compound  space group  case  theory  ionization energy [eV]
SrBi21Sb9S46(010) slab  Pc  -  ML-DFT (r2SCAN)  5.54
KAlO2(101) slab  C2/c  -  ML-DFT (r2SCAN)  4.27
Ba3CeSn2O9  P-3m1  (0001) surface  ML-DFT (r2SCAN)  4.31
K2Ac2La9Sc3S22  C2/c  (100) surface  ML-r²SCAN+rVV10  4.68
CsAgTe(10-14) slab  P63/mmc  -  ML-r²SCAN+rVV10  3.75
RbTaN2(102) slab  Pbca  -  ML-DFT (r2SCAN)  2.78
Ca2TeSe(11-20) slab  R3m  -  ML-r²SCAN+rVV10  5.14
Hg3MgTe4(112) slab  Pnma  -  ML-r²SCAN+rVV10  5.34